Compound & Symmetry & Functional & B0 [GPa] \\
\hline
Al2As4MgSi & No. 8 & ML-r²SCAN & 70 \\
SSc3Se3 & No. 11 & ML-r2SCAN+rVV10 & 67 \\
Cs6LaZn3B2P7 & C2/c & ML-r²SCAN & 24.2 \\
Th6Ge9Sb3Te7 & I-4m2 & ML-r²SCAN & 74 \\
Mn2Be6CuHgO10 & P63mc & ML-r²SCAN & 189 \\
IrLa5Zn6 & No. 65 & ML-r²SCAN & 60 \\
Cu2TiTe4 & I-42m & ML-r2SCAN+rVV10 & 27.0 \\
AuY & No. 221 & ML-r²SCAN & 95 \\
Cu3Nb2O8 & No. 164 & ML-r²SCAN & 82 \\
CuAl3 & Cmcm & ML-GGA-PBEsol & 100 \\
Co24Fe7Ta & No. 221 & ML-r²SCAN & 204 \\
Bi8CrFe2O20 & No. 74 & ML-r²SCAN & 135 \\